# ML estimates

Calculations on the (101) surface of ZrNi15Si4 (P4/mmm) with ML-r²SCAN yield a surface energy γ of 2.4 J m⁻².
With ML-HSE06, we obtain for H_i in rhombohedral barium magnesium carbonate (R-3c) (remark: further charges may be stable) an E(0/+) - E_VBM of 3.5 eV.
With ML-r2SCAN+rVV10 with HSE06 band edges, we obtain for ML BiOBr in contact with VSe2 (remark: this method failed a lab check) an n-type SBH of 0.3 eV.
Calculations on orthorhombic BiCo2GaO5 (Pbca) with ML-r2SCAN+U (remark: without LO-TO splitting) yield a highest Γ-point phonon frequency of 702 1/cm.